Surrogate-model predictions

| compound | method | remark | result |
|---|---|---|---|
| Pnnm CaBr2(110) grown on F-43m BP(110) | ML-estimated r2SCAN+rVV10 | - | work of interfacial separation 0.34 J m-2 |
| P63/mmc Ti3Al(10-10) grown on Fm-3m Rh(100) | ML-estimated r2SCAN+rVV10 | - | work of interfacial separation 5.89 J m-2 |
| RuAl(110)/CaTiO3(100) (orthorhombic perovskite structure) interface | ML-estimated r2SCAN+rVV10 | this method failed a lab check: a work of adhesion's change between two substrates | work of separation (WoS) 1.5 J m-2 |
| CoAl(110)/InTaO4(−111) (wolframite structure) interface | ML-estimated r2SCAN+rVV10 | this method failed a lab check: a work of adhesion's change between two substrates | work of separation (WoS) 1.46 J m-2 |
| Pb(111) on Mo-ended SrMoO3(001) (cubic perovskite structure) | ML-estimated r2SCAN+rVV10 | this method has passed no lab check, and failed one on pairs that react | work of separation (WoS) 0.98 J m-2 |
| Pm-3m RbAu(100) grown on P-4m2 InGaP2(100) [zincblende (110)] | ML-estimated r2SCAN+rVV10 | - | work of interfacial separation 1.05 J m-2 |
| R-3c NdAlO3(10-14) grown on F-43m GaP(110) | ML-estimated r2SCAN+rVV10 | - | work of interfacial separation 0.97 J m-2 |
| P6/mmm ThNi2(10-11) grown on R-3m Ba2NF(0001) | ML-estimated r2SCAN+rVV10 | this method failed a lab check: work of separation | work of interfacial separation 1.13 J m-2 |
| Pm-3m ScPt3(110) grown on P63/mmc Pt2Si3(0001) | ML-estimated r2SCAN+rVV10 | - | work of interfacial separation 4.12 J m-2 |
| P6/mmm AlB2(0001) on I4/mmm Sr4As2O(101) | ML-estimated r2SCAN+rVV10 | this method failed a lab check: work of separation | work of interfacial separation 1.12 J m-2 |
| Cr(110) on GaN(11−20) (wurtzite structure) | ML-estimated r2SCAN+rVV10 | this method failed its lab check | work of separation (WoS) 2.93 J m-2 |
| Im-3m Na(100) on Pnnm OsP2(101) | ML-estimated r2SCAN+rVV10 | this method failed a lab check: work of separation | work of interfacial separation 1.39 J m-2 |
| P6/mmm YCu5(0001) grown on Pnma PbCl2(001) | ML-estimated r2SCAN+rVV10 | this method failed a lab check: work of separation | work of interfacial separation 1.06 J m-2 |
| Pm-3m NbIr3(111) grown on P63/mmc Ti3AlC2(0001) | ML-estimated r2SCAN+rVV10 | - | work of interfacial separation 5.55 J m-2 |
| Fm-3m GdSb(100) grown on P63/mmc VP(10-10) | ML-estimated r2SCAN+rVV10 | - | work of interfacial separation 1.76 J m-2 |
| Pnma NiSi(001) grown on Pbca HfO2(010) | ML-estimated r2SCAN+rVV10 | this method failed a lab check: work of separation | work of interfacial separation 1.72 J m-2 |
| C2/m TaTe2(20-1) grown on Fm-3m Ir(100) | ML-estimated r2SCAN+rVV10 | - | work of interfacial separation 1.84 J m-2 |
| Fm-3m TiN(100) grown on R-3m Bi(0001) | ML-estimated r2SCAN+rVV10 | - | work of interfacial separation 0.62 J m-2 |
| P4/mbm Nb3Si2(111) on I4/mcm Ta5Ge3(110) | ML-estimated r2SCAN+rVV10 | - | work of interfacial separation 4.41 J m-2 |
| P-4m2 InGaP2(100) [zincblende (110)] grown on P31c Ge3N4(10-10) | ML-estimated r2SCAN+rVV10 | - | work of interfacial separation 2.07 J m-2 |
| I41/amd WB(001) grown on Fm-3m NaH(100) | ML-estimated r2SCAN+rVV10 | this method failed a lab check: work of separation | work of interfacial separation 1.22 J m-2 |
| R-3m RbHoO2(0001) grown on I41/amd ZrSiO4(100) | ML-estimated r2SCAN+rVV10 | - | work of interfacial separation 0.44 J m-2 |
| Fm-3m YSe(100) grown on Pm-3m HfIr3(100) | ML-estimated r2SCAN+rVV10 | - | work of interfacial separation 3.57 J m-2 |
| Fm-3m Rh(110) grown on P63/mmc ZrNi3(10-11) | ML-estimated r2SCAN+rVV10 | - | work of interfacial separation 5.26 J m-2 |
| P63/mmc PdTe(0001) grown on P4/nmm LiOH(001) | ML-estimated r2SCAN+rVV10 | this method failed a lab check: work of separation | work of interfacial separation 0.23 J m-2 |
| Pm-3m NbO(100) on Pm-3m TiTc(100) | ML-estimated r2SCAN+rVV10 | - | work of interfacial separation 6.96 J m-2 |
| I4/mcm TiSb2(112) grown on P63/mmc Ti3AlC2(0001) | ML-estimated r2SCAN+rVV10 | - | work of interfacial separation 3.52 J m-2 |
| P63/mmc RhTe(10-10) grown on Pm-3n V3Sb(110) | ML-estimated r2SCAN+rVV10 | - | work of interfacial separation 3.87 J m-2 |
| I41md NbP(101) grown on Cmce CoGe2(110) | ML-estimated r2SCAN+rVV10 | - | work of interfacial separation 3.15 J m-2 |
| Pnma SrH2(100) grown on R-3m NaHoS2(10-11) | ML-estimated r2SCAN+rVV10 | - | work of interfacial separation 0.7 J m-2 |
| Pd(111)/BaO(110) (rock salt structure) interface | ML-estimated r2SCAN+rVV10 | this method failed a lab check: a work of adhesion's change between two substrates | work of separation (WoS) 1.4 J m-2 |
| Pnnm CuSe2(010) on Fd-3m Ca2Nb2O7(110) | ML-estimated r2SCAN+rVV10 | this method failed a lab check: work of separation | work of interfacial separation 0.41 J m-2 |